Surrogate-model predictions

Fm-3m ZrN(100) on Fm-3m Cs2SnCl6(100) | ML-estimated r2SCAN+rVV10 (remark: this method failed a lab check: work of separation) | work of separation W_sep: 0.36 J m-2